amorphous Si₅As₁₅Se₈₀ (at.%); an ML model of a learned potential; mass density ρ_m: 4.00 g/cm^3
niobium aluminum gallium selenide (Nb₃AlGa₂Se₁₂) [#124]; ML-r²SCAN; ω_p: 1.02 eV
LaCdGaS3 [Pnma]; ML-HSE; estimated E_gap: 1.94 eV
SrMgFe(AsO₄)₂ [#2]; ML-r2SCAN+U; G-modulus: 38.7 GPa
hexagonal perovskite Ba₅Ta₄O₁₅, fluorine on the oxygen site; ML-DD-RSH-CAM (remark: further charges may be stable); transition level ε(+/0) measured from the VBM: 5.23 eV
MgSe₀.₂₅Te₀.₇₅/AlAs₀.₈₇₅Sb₀.₁₂₅ heterojunction on MgS₀.₁₂₅Te₀.₈₇₅(001); ML-HSE06 + spin-orbit coupling (remark: this method failed a lab check); VBO (MgSe₀.₂₅Te₀.₇₅ − AlAs₀.₈₇₅Sb₀.₁₂₅): -1.06 eV
amorphous Sn54Nb46 oxide; ML-r2SCAN with HSE06's shift (remark: a learned potential made the glass; this method failed a lab check); estimated Tauc bandgap E_g: 3.79 eV
thallium silver vanadium selenide (Tl₂AgVSe₄) [#70], neutral vacancy on the silver sublattice, Ag-rich growth conditions; ML-r2SCAN+rVV10; formation energy: 1.09 eV
(112̄3)-oriented intermetallic Ta₂Nb₂AlCu surface [#194]; ML-r²SCAN; surface energy σ: 2.55 J/m2
HfTa/a-ZrO₂ interface; ML-r²SCAN (remark: a learned potential made the glass); rigid work of separation: 4.23 J/m2
gadolinium tantalum oxide (GdTa₃O₉) [#2]; ML-PBEsol+U (remark: without LO-TO splitting); top zone-centre optical mode: 920 1/cm
(112)-oriented intermetallic Hf₅Ru₄Ir surface [#123]; ML-GGA-PBEsol; work function φ: 4.11 eV
Ti₂AlC(0001)/cubic ZnS(110); ML-r2SCAN+rVV10 with HSE06 band edges (remark: this method failed a lab check); n-type SBH: 0.74 eV
thulium rhodium germanide (TmRhGe) [#62]; ML-r2SCAN, quasi-harmonic to first order; α_V/3 at 300 K (r2SCAN): 10.3 ppm/°C
GaAlGeSiSe₂ [#166]; ML-r2SCAN+rVV10; estimated E_gap: 0.95 eV
Mn₂Sb₃P₉Rh₂ [#160]; ML-r²SCAN; enthalpy of formation: -0.29 eV/atom